Estimates, from a fitted model

For each compound: ML-estimated a lattice parameter [Angstrom]; ML-estimated enthalpy of formation ΔH_f [eV per atom]
LiTe4O8 (I4/m): 9.2, -1.3
FeCaSi (P4/nmm): 3.98, -0.41
K2Hf2.4Zr0.6OF12 (R-3m): 7.1, -3.9
Y2AsTe (P63/mmc): 4.17, -1.7
Nd0.9La0.1SeF (P4/nmm): 4.14, -3.2
Ge2SbInS5 (P-3m1): 5.40, -0.45
CsP2Ir2 (I4/mmm): 4.01, -0.73
NiGaNd (P-62m): 7.0, -0.58